Estimates, from a fitted model

Columns: ML-estimated forbidden gap [eV]; ML-estimated polycrystalline bulk modulus [GPa]; ML-estimated enthalpy of formation from the elements [eV/atom]; ML-estimated point of fusion [K]
TlSb2 | 0.05, 32.7, -0.03, 571
Ba2Re2(SeO5)3 | 3.07, 36.6, -1.76, 996
Er₂S₂.₈₈As₀.₁₂ | 2.50, 82, -2.28, 1862
MgGdCuSe3 | 1.90, 58, -1.43, 1409
WGe₀.₁Si₂.₉Se₈ | 1.42, 20.9, -0.45, 953
Ba₅.₈₅Ca₀.₁₅Zn₆ZrS₁₄ | 2.70, 53, -1.73, 1550
Ba₂AsBiSe₅ | 1.20, 37.2, -1.17, 1183
CsZr0.7Mo1.3S6 | 1.66, 17.1, -1.01, 1126
TlH₃SeC₄N₂O₂ | 2.79, 14.1, -0.27, 571
AgInSe₀.₅₂S₁.₄₈ | 1.76, 49.4, -0.51, 1204
PrKSiS₄ | 3.53, 27.5, -1.67, 1335
copper gallium telluride (Cu₂GaTe₃) (Cc) | 0.57, 54, -0.27, 992
Ba₀.₀₆SbZn₁.₉₄N₃ | 1.69, 132, -0.09, 1466
Gd₆Ta₂SiO₁₆ | 4.89, 149, -3.62, 2261
bismuth dysprosium lead selenide (Bi₃.₄Dy₀.₆Pb₇Se₁₃) | 0.34, 47.7, -0.50, 1153
AlAgP₂Se₆ (P-31c) | 2.11, 33.6, -0.41, 932